Estimates, from a fitted model

Columns: ML-estimated highest zone-center phonon frequency [cm⁻¹]; ML-estimated thermal conductivity [W/(m K)]; ML-estimated Debye characteristic temperature [kelvin]; ML-estimated heat of formation [eV/at.]
Ge0.74V0.084P0.126O2 (P42/mnm, tetragonal), 1100 5.3 480 -2.0
Pd3N8, 1800 19.5 280 0.60
FeLiCl4 (P21/c, monoclinic), 410 1.92 230 -1.4
B6Cu2Ge2Sc2Y, 760 18.0 580 -0.60
SrMgSi2O6, 1100 4.24 590 -3.3
ZnTa2Ca3O9, 830 1.98 430 -3.1
CoInO2, 570 12.7 370 -1.5
GaSb0.93Bi0.07, 230 11.0 260 -0.20